Surrogate-model predictions

formula; method; remark; work of separation [J/m²]
R3̄m SrCN₂(112̄0)/R3m BaTiO₃(112̄0); estimated r2SCAN+rVV10; -; 1.04
P42/n Nb3Si(100) on Fm-3m Li3Sb(100); estimated r2SCAN+rVV10; this method failed a lab check: work of separation; 1.79
RuAl(110) on corundum-type In₂O₃(011̄2); estimated r2SCAN+rVV10; this method failed a lab check: a work of adhesion's change between two substrates; 2.24
Cmc2₁ SrBi₂Ta₂O₉(100)/Pnma SrSnO₃(010); estimated r2SCAN+rVV10; -; 1.83
Ba(110) on ZrC(001); estimated r2SCAN+rVV10; this method has passed no lab check, and failed one on pairs that react; 1.14
P3̄m1 Nd₂O₂Se(0001)/F4̄3m AlAs(110); estimated r2SCAN+rVV10; -; 0.83
Pm-3m FeNi3(111) on P-6m2 WC(11-20); estimated r2SCAN+rVV10; -; 4.29
Ir(111) on Sc₂Si₂O₇(110); estimated r2SCAN+rVV10; this method failed a lab check: a work of adhesion's change between two substrates; 0.96
I-42m V3S(100) on I41/amd WB(001); estimated r2SCAN+rVV10; -; 3.8
P2₁/c Pd₇Se₂(001)/Pm3̄m KMgH₃(110); estimated r2SCAN+rVV10; this method failed a lab check: work of separation; 1.93
Fd3̄m LaMg₂(111)/Pm3̄n Cr₃Si(111); estimated r2SCAN+rVV10; -; 3.17
C2/c Cu₆Sn₅(110)/P6/mmm YCu₅(112̄1); estimated r2SCAN+rVV10; -; 2.6
La(111) on TaN-terminated ε-TaN-type TaN(112̄1); estimated r2SCAN+rVV10; this method has passed no lab check, and failed one on pairs that react; 2.78
I4/mmm In(001)/Fd3̄m YRh₂(100); estimated r2SCAN+rVV10; -; 2.67
F4̄3m ScAuSn(110)/P4₂/mnm SnO₂(110); estimated r2SCAN+rVV10; -; 1.92
P4/nmm Ta₂Se(001)/P6₃/mmc AgCoO₂(0001); estimated r2SCAN+rVV10; this method failed a lab check: work of separation; 1.11